# Learned estimates of DFT results for possibly hypothetical materials (not calculations)

At the ML-r²SCAN level, KNd2NbO6 (C2/m, no. 12) (T = 300 K) shows a 90% quantile of the κL-weighted phonon frequency distribution of 154 1/cm.